## amorphous Hf71Y26Ti3 oxide
ML-r²SCAN+rVV10 results
remark: a learned potential made the glass
formation energy: -3.77 eV/atom

## P₂O₅-doped Y₂O₃ glass (16 mol% P₂O₅)
ML-r²SCAN+rVV10 results
remark: a learned potential made the glass
formation energy: -3.66 eV/atom

## glassy Fe₄₉Si₂₆Ta₂₅
ML-r²SCAN results
remark: a learned potential made the glass
formation energy: -0.11 eV/atom

## Se₈₂Sn₉Ge₅Sb₄ glass
ML-r²SCAN+rVV10 results
remark: a learned potential made the glass
formation energy: -0.07 eV/atom

## amorphous Ge44Si42Te14
ML-r²SCAN+rVV10 results
remark: a learned potential made the glass
formation energy: 0.16 eV/atom

## La₂O₃-SiO₂-HfO₂ glass (33.3 mol% La₂O₃ and 26.7 mol% HfO₂, balance SiO₂)
ML-r²SCAN+rVV10 results
remark: a learned potential made the glass
formation energy: -3.57 eV/atom

## amorphous Zr68Zn32 oxide
ML-r²SCAN+rVV10 results
remark: a learned potential made the glass
formation energy: -3.16 eV/atom

## glassy Zr₇₁Co₂₉
ML-r²SCAN results
remark: a learned potential made the glass
formation energy: -0.04 eV/atom

## ZrO₂-Al₂O₃-HfO₂-SiO₂ glass (18.5 mol% HfO₂, 15.6 mol% Al₂O₃ and 15 mol% SiO₂, balance ZrO₂)
ML-r²SCAN+rVV10 results
remark: a learned potential made the glass
formation energy: -3.47 eV/atom

## As₇₄Se₂₄Ge₂ glass
ML-r²SCAN+rVV10 results
remark: a learned potential made the glass
formation energy: 0.06 eV/atom

## ZnO/SiO₂-doped ZrO₂ glass (10 mol% ZnO and 8 mol% SiO₂)
ML-r²SCAN+rVV10 results
remark: a learned potential made the glass
formation energy: -3.47 eV/atom

## amorphous B44Ge31Se18Hf7 oxide
ML-r²SCAN+rVV10 results
remark: a learned potential made the glass
formation energy: -2.11 eV/atom

## glassy Hf₈₁Si₁₁Nb₈
ML-r²SCAN results
remark: a learned potential made the glass
formation energy: -0.07 eV/atom

## Ca₀.₈₇Al₀.₁₃O₀.₈₃N₀.₁₆ glass
ML-r²SCAN+rVV10 results
remark: a learned potential made the glass
formation energy: -2.68 eV/atom

## glassy Hf₅₅Al₃₉As₆
ML-r²SCAN+rVV10 results
remark: a learned potential made the glass
formation energy: -0.32 eV/atom

## Te₆₁Pb₂₉In₁₀ glass
ML-r²SCAN+rVV10 results
remark: a learned potential made the glass
formation energy: -0.23 eV/atom

## Ni₆₂N₂₈La₁₀ glass
ML-r²SCAN results
remark: a learned potential made the glass
formation energy: -0.17 eV/atom

## Se₅₂Te₄₁Si₇ glass
ML-r²SCAN+rVV10 results
remark: a learned potential made the glass
formation energy: -0.01 eV/atom

## Hf₀.₇₄Al₀.₁₉Mg₀.₀₇O₀.₇₃N₀.₇₃ glass
ML-r²SCAN+rVV10 results
remark: a learned potential made the glass
formation energy: -2.57 eV/atom

## glassy Ca₇₆Ti₁₆Mg₅B₃
ML-r²SCAN results
remark: a learned potential made the glass
formation energy: 0.13 eV/atom

## amorphous Co57B26P9Ca8
ML-r²SCAN results
remark: a learned potential made the glass
formation energy: -0.13 eV/atom

## amorphous Ga52Al29Ge19 oxide
ML-r²SCAN+rVV10 results
remark: a learned potential made the glass
formation energy: -2.27 eV/atom

## La₂O₃-ZrO₂-BaO glass (28.9 mol% BaO and 25.8 mol% La₂O₃, balance ZrO₂)
ML-r²SCAN+rVV10 results
remark: a learned potential made the glass
formation energy: -3.59 eV/atom

## Mg₀.₇₆Zr₀.₂₄O₀.₆₂N₀.₄₁ glass
ML-r²SCAN+rVV10 results
remark: a learned potential made the glass
formation energy: -2.22 eV/atom

## Zr₀.₆₆Ba₀.₃Si₀.₀₄O₀.₇N₀.₆₇ glass
ML-r²SCAN+rVV10 results
remark: a learned potential made the glass
formation energy: -2.49 eV/atom

## amorphous Sc57La43 oxynitride with 60% N
ML-r²SCAN+rVV10 results
remark: a learned potential made the glass
formation energy: -2.46 eV/atom

## Ga₄₈Se₂₈Ge₁₄Te₁₀ glass
ML-r²SCAN+rVV10 results
remark: a learned potential made the glass
formation energy: -0.30 eV/atom

## Hf₀.₆₄Al₀.₃₁Nb₀.₀₅O₀.₇₅N₀.₇₅ glass
ML-r²SCAN+rVV10 results
remark: a learned potential made the glass
formation energy: -2.52 eV/atom

## amorphous Ta79Zn12Si9 oxide
ML-r²SCAN+rVV10 results
remark: a learned potential made the glass
formation energy: -2.92 eV/atom

## amorphous In90Si5Zn5 oxide
ML-r²SCAN+rVV10 results
remark: a learned potential made the glass
formation energy: -1.84 eV/atom

## Zr₀.₃₇La₀.₂₃Si₀.₂₁Hf₀.₁₉O₁.₁₅N₀.₄₉ glass
ML-r²SCAN+rVV10 results
remark: a learned potential made the glass
formation energy: -2.94 eV/atom

## amorphous B54Ta32Hf14 oxide
ML-r²SCAN+rVV10 results
remark: a learned potential made the glass
formation energy: -2.85 eV/atom